Estimates for ideal, clean interfaces

surrogate r²SCAN+rVV10 run on Be(0001) on C-ended WC(0001) (tungsten carbide structure) (remark: this method has passed no lab check, and failed one on pairs that react) finished: W_sep = 6 J/m2
surrogate r²SCAN+rVV10 run on W(110) on Mo-ended Mo3Si(001) (A15 structure) (remark: this method has passed no lab check, and failed one on pairs that react) finished: W_sep = 4.5 J/m2
surrogate r²SCAN+rVV10 run on I4/mmm WSi2(001) on Fd-3m LaMg2(110) finished: W_sep = 2.8 J/m2
surrogate r²SCAN+rVV10 run on orthorhombic AgCd2GaS4(010)/trigonal AgScSe2(10-10) junction finished: W_sep = 0.9 J/m2
surrogate r²SCAN+rVV10 run on hexagonal Be(10-11)/cubic AlAs(110) junction (remark: this method failed a lab check: work of separation) finished: W_sep = 1.4 J/m2
surrogate r²SCAN+rVV10 run on tetragonal YSi2(101)/cubic Pt(111) junction finished: W_sep = 4.3 J/m2
surrogate r²SCAN+rVV10 run on hexagonal GaN(10-10)/orthorhombic BaBr2(100) junction finished: W_sep = 0.7 J/m2
surrogate r²SCAN+rVV10 run on AgMg(110) on Sn-ended CaSnO3(010) (orthorhombic perovskite structure) (remark: this method failed a lab check: a work of adhesion's change between two substrates) finished: W_sep = 2.1 J/m2
surrogate r²SCAN+rVV10 run on Pm-3m Cu3Au(110) on Pca21 HfO2(210) (remark: this method failed a lab check: work of separation) finished: W_sep = 1.3 J/m2
surrogate r²SCAN+rVV10 run on tetragonal CuGaS2(110)/rhombohedral SrCeN2(10-14) junction finished: W_sep = 1.1 J/m2
surrogate r²SCAN+rVV10 run on tetragonal Ta2B(101)/cubic TbTe(100) junction finished: W_sep = 2 J/m2
surrogate r²SCAN+rVV10 run on cubic TmIn3(100)/tetragonal BAsO4(100) junction (remark: this method failed a lab check: work of separation) finished: W_sep = 1.6 J/m2
surrogate r²SCAN+rVV10 run on cubic NdMg2(111)/hexagonal Os(0001) junction finished: W_sep = 3.5 J/m2
surrogate r²SCAN+rVV10 run on LaInO3(010)–NiAl(110) interface (remark: this method failed a lab check: a work of adhesion's change between two substrates) finished: W_sep = 2.4 J/m2
surrogate r²SCAN+rVV10 run on Pnma ZrGe(001) on Fm-3m NiO(100) (remark: this method failed a lab check: work of separation) finished: W_sep = 1.2 J/m2
surrogate r²SCAN+rVV10 run on hexagonal Ti2AlC(0001)/hexagonal YSi2(11-20) junction finished: W_sep = 3.2 J/m2